## tetragonal Co2Mn2O7 in I4122, no. 98
ML-r2SCAN+U results
bulk modulus K: 192 GPa

## rhombohedral Sr3P2S8 in R-3c, no. 167, K_S, at the defect's most favorable μ limit
ML-r2SCAN+rVV10 with HSE06 band edges results
remark: further charges may be stable
formation energy (E_F = E_g/2): 2.45 eV

## monolayer SnO on TaSe2
ML-r2SCAN+rVV10 results
unrelaxed interfacial cleavage energy: 0.25 J m-2

## H-terminated diamond (100)–PtSi interface
ML-r2SCAN with HSE06 band edges results
remark: this method failed a lab check
E_c − E_F at the interface: 4.90 eV